Estimates, from a fitted model

Columns: ML-estimated electrical resistivity [μΩ cm]; ML-estimated Young modulus [GPa]
B2CMnPt2 is 150 210
PrRu2B0.26C1.74 is 110 200
Rh5Ge3 is 120 190
MnRu3 (I4/mmm, tetragonal) is 24 380
Yb3NiNb0.55Ti10.45 is 100 79
Ta3CoO6 is 150 230
MnAgP is 130 100
Cs(RuO3)2 (Fd-3m) is 534 120